Read every value below as a machine-learned estimate of what the stated method would give, not as a calculation or measurement. Some random noise has been added.

With exchange and correlation described by estimated r2SCAN, the interfacial segregation energy (energy at the preferred interface site, taking the semiconductor interior as zero) for Mg occupying one Si site placed at the OsO2-on-SiGe(001) interface (remark: an idealized interface) is -3.63 eV.
The interfacial segregation energy that estimated r2SCAN assigns to Ti at an interstitial site at the buried interface of Mo2B-covered Si(001) (remark: an idealized interface) is -1.7 eV.
Checked the estimated HSE06 pair dissociation energy (energy needed to split the neutral pair into isolated neutral defects) for the H_i defect with substitutional Ca on the Ge site as its nearest neighbour in SiGe, ordered as zinc blende (the real alloy is random) and got 2.2 eV.
Next is a layer of Os(0001) on a substrate of B-ended ScB2(0001) (aluminium diboride structure) with an amount of Al equivalent to 2/3 ML sandwiched between them (remark: this method has passed no lab check, and failed one on pairs that react), where estimated r2SCAN+rVV10 puts the relaxed separation work at 4.3 J/m2.
Density functional theory with estimated r2SCAN puts the dopant segregation energy (best interface site relative to the semiconductor interior, negative if the interface is preferred) for the Be-on-Si substitution where La5Si3 (relaxed from COD 1531377) meets Si(001) (remark: an idealized interface) at -1.7 eV.
For a vacancy whose nearest neighbours include one In and two Mg in Si (Fd-3m), we find the estimated HSE06 total association energy (energy released when the vacancy and all dopants come together, all species neutral) to be about 5.26 eV.
Checked the estimated HSE06 neutral-pair binding energy (positive when the pair is more stable than its separate neutral parts) for an interstitial Li atom with one Hf atom in an interstitial position as its nearest neighbour in Sc2O3 (Ia-3) and got about -0.4 eV.
We report the estimated r2SCAN+rVV10 interfacial work of separation (both surfaces relaxed, impurity retained by the one that binds it more strongly) for the Ru(0001)/Sr-ended SrSnO3(010) (orthorhombic perovskite structure) junction incorporating S at an areal density of 6.1 nm^-2 (remark: this method failed a lab check: a work of adhesion's change between two substrates) as 0.81 J/m2.
Note that the estimated HSE06 pair binding energy for zinc-blende BAs with a single Hf interstitial sitting right next to one Fe atom in an interstitial position (remark: all defects neutral) is about 1.3 eV.
Question: For lithium niobate-type LiNbO3(11-20) coated with Cd(0001), with 0.91 ML of C at the boundary (remark: this method failed a lab check: a work of adhesion's change between two substrates), what is the relaxed work of separation (impurity left on the energetically preferred surface) in estimated r2SCAN+rVV10? Answer: 0.5 J/m².
